Within ML-r2SCAN+rVV10, Mn2Zn6Bi6Sb3 in I-42d (remark: without LO-TO splitting) is found to have a highest zone-center phonon frequency of 203 cm⁻¹.

Within ML-r2SCAN+rVV10 with HSE06 band edges, P-3m1 Ag2F(10-10) on P42/mnm CoF2(110) (remark: this method failed a lab check) is found to have an electron barrier of 2.9 eV.

Ac8Ti7GeN8O16 in P-1 was studied in ML-r2SCAN, quasi-harmonic to first order, where its mean linear thermal expansion at 300 K by r2SCAN equals 10 10⁻⁶/K.

Within an ML model of a dielectric-dependent hybrid + spin-orbit coupling, the interface of K0.5Ag0.5Nb0.75Sb0.25O3 with LaSc0.5Al0.5O3 grown on KTa0.5Sb0.5O3(001) (remark: this method failed a lab check) is found to have an electron barrier from the first layer into the second of 3.2 eV.

Within ML-r2SCAN+U+rVV10, La2NiAlO6 in C2/m is found to have a bulk modulus of 185 GPa.

WNbB2 in Amm2 was studied in ML-PBEsol, where its resistivity at 300 K equals 10 μΩ cm.

LuAlBi2O6 in P63 was studied in ML-r²SCAN, where its hole mass equals 3 m_e.

Within ML-r²SCAN, Ca2Co in I4/mmm is found to have a resistivity at 300 K of 29 μΩ cm.

Within ML-r2SCAN+rVV10 with HSE06 band edges, YAg (110) (Pm-3m) on top of HfSe3 (001) (P21/m) (remark: this method failed a lab check) is found to have an electron barrier of 0.0 eV.

BiTa3O9 in C2/m was studied in ML-r²SCAN, where its mean electron effective mass equals 0.9 electron masses.

TlIF in P21/c was studied in ML-r2SCAN+rVV10, where its estimated band gap equals 1.8 eV.

Y3Zn7Fe7Co3Cu2 in P-3m1 was studied in ML-r²SCAN, where its shear modulus equals 45 GPa.